Machine-learning estimates, not calculations

Pm-3m TiRu(100) covered by I4/mcm Pt3Ge(112)
functional: ML-predicted r²SCAN+rVV10
work of separation (WoS): 5.36 J/m²